Estimated by a model fitted to DFT

ML-HSE06 hybrid DFT gives Mn on W's site next to S on Se's site in 2H-WSe2 (P63/mmc) a binding energy (positive if they attract) (Mn_W(-1) + S_Se(0) → Mn_W–S_Se(-1)) of 0.06 eV.
surrogate HSE06 hybrid DFT gives a K–P defect pair (K_i–P_Si) in α-quartz silica (P3221, No. 154) a binding energy (positive if they attract) (P_Si(-1) + K_i(+1) → P_Si–K_i(0)) of 2.17 eV.